Machine-learning estimates, not calculations

{"formula": "B27-TiB(001) grown on cubic MgPd(110)", "xc": "ML-predicted r2SCAN+rVV10", "W_sep [J/m^2]": 2.83}
{"formula": "rhombohedral BiFeO3(11-20) grown on orthorhombic SrZrO3(001)", "xc": "ML-predicted r2SCAN+rVV10", "W_sep [J/m^2]": 2.54}
{"formula": "fcc Cu(110) grown on tetragonal Hf3Te2(001)", "xc": "ML-predicted r2SCAN+rVV10", "W_sep [J/m^2]": 1.06}
{"formula": "Fm-3m LaH2(111) on P4/n SrBr2(100)", "xc": "ML-predicted r2SCAN+rVV10", "remark": "this method failed a lab check: work of separation", "W_sep [J/m^2]": 0.71}
{"formula": "tetragonal BaO2(110) grown on monoclinic V2O5(001)", "xc": "ML-predicted r2SCAN+rVV10", "W_sep [J/m^2]": 0.56}
{"formula": "hexagonal MoS2(0001) grown on tetragonal ZnGeAs2(101)", "xc": "ML-predicted r2SCAN+rVV10", "W_sep [J/m^2]": 0.23}
{"formula": "Fm-3m Pd(111) on Pm-3m SmRh(110)", "xc": "ML-predicted r2SCAN+rVV10", "W_sep [J/m^2]": 3.65}
{"formula": "Cmcm NbB(111) on P42/m PdS(110)", "xc": "ML-predicted r2SCAN+rVV10", "remark": "this method failed a lab check: work of separation", "W_sep [J/m^2]": 2.44}
{"formula": "trigonal Ti2O(10-10) grown on cubic CoGa(110)", "xc": "ML-predicted r2SCAN+rVV10", "W_sep [J/m^2]": 4.17}
{"formula": "bcc Na(110) grown on cubic BeS(100)", "xc": "ML-predicted r2SCAN+rVV10", "remark": "this method failed a lab check: work of separation", "W_sep [J/m^2]": 0.87}
{"formula": "orthorhombic Co2Si(101) grown on cubic GeTe(111)", "xc": "ML-predicted r2SCAN+rVV10", "remark": "this method failed a lab check: work of separation", "W_sep [J/m^2]": 2.38}
{"formula": "cubic AuZn(110) grown on orthorhombic InBr(010)", "xc": "ML-predicted r2SCAN+rVV10", "remark": "this method failed a lab check: work of separation", "W_sep [J/m^2]": 0.73}